According to ML-r²SCAN+rVV10 with HSE06 band edges, molybdenum ditelluride (0001) [P6$_{3}$/mmc] covered by Ba$_{2}$ZrS$_{4}$ (001) [I4/mmm] has a valence-band edge of the film above that of the substrate of -0.08 eV. At the ML-r²SCAN level, the Co_W–W_Co double antisite in tetragonal WCo$_{2}$ (#139) (charge: 0) shows a close anti-site pair energy of 1.06 eV. At the ML model of a learned potential level, glassy Ge$_{26}$Si$_{18}$S$_{56}$ shows a dens. of 2.49 g/cm3. At the ML-r²SCAN level, CuB4O7 (Cmcm) shows a hole effective mass of 6.3 m₀. At the ML-r²SCAN level, the (10$\bar{1}$1) surface of hexagonal IrMn (#194) shows a specific surface energy of 2.37 J m-2. According to ML-HSE06 with spin–orbit coupling, the In$_{0.375}$Ga$_{0.625}$As$_{0.75}$P$_{0.25}$/GaAs$_{0.4375}$P$_{0.5625}$ interface on InAs(001) (remark: this method failed a lab check) has a conduction-band edge of the second layer above that of the first layer of 0.22 eV. At the ML-r²SCAN+rVV10 level, rhombohedral LiNpH$_{6}$ (#155) shows a hole effective mass of 5.2 m₀. According to ML-r²SCAN+rVV10 with HSE06 band edges, Pmmn TaNi3(010) on Pnnm PtO2(010) (remark: this method failed a lab check) has an n-type barrier height of 0.87 eV. At the ML-r²SCAN level, orthorhombic CaY$_{3}$In$_{5}$S$_{10}$ (#63) shows a predicted VBM–CBM gap of 0.84 eV. According to ML-r²SCAN+rVV10, titanium nitride (110)/monolayer h-BN has a W$_{ad}$ (unrelaxed) of 0.73 J m-2. At the ML-r²SCAN+rVV10 level, the (112) surface of triclinic In$_{3}$Ag$_{3}$Sn$_{3}$Te$_{14}$Se$_{6}$ (#2) shows a specific surface energy of 0.33 J m-2. At the ML-HSE06 with spin–orbit coupling level, Hg0.6875Mg0.3125Te/CdSe0.5625Te0.4375 on CdTe(001) (remark: this method failed a lab check) shows a valence-band edge of the first layer above that of the second layer of 0.32 eV.